Surrogate-model predictions

ZnSe [F-43m], As migration by the interstitial mechanism, zinc-blende, charge -1 | ML-estimated r²SCAN | migration barrier: 0.7 eV
ZrSiO4 [I41/amd], Se migration by the vacancy mechanism, zircon-type, on O's site, paired with a vacancy of O, charge -2 | estimated r²SCAN | migration barrier: 4.39 eV
ZnTe (zinc telluride), diffusion of the Mg$_\text{Zn}$-V$_\text{Zn}$ complex, -2 charge state | ML-predicted r²SCAN | migration barrier: 1.25 eV
monoclinic zirconium oxide, diffusion of interstitial vanadium, +2 charge state | estimated HSE | migration barrier: 2.76 eV
Ni (nickel), diffusion of the O$_\text{Ni}$-V$_\text{Ni}$ complex | estimated r²SCAN | migration barrier: 1.04 eV
rhombohedral lithium metatantalate, diffusion of interstitial gold, +1 charge state | ML-r²SCAN | migration barrier: 0.88 eV
rock-salt titanium monocarbide, diffusion of the Cu$_\text{C}$-V$_\text{C}$ complex | estimated r²SCAN | migration barrier: 4.54 eV
cuprite dicopper oxide, diffusion of interstitial molybdenum, +3 charge state | ML-HSE | migration barrier: 1.05 eV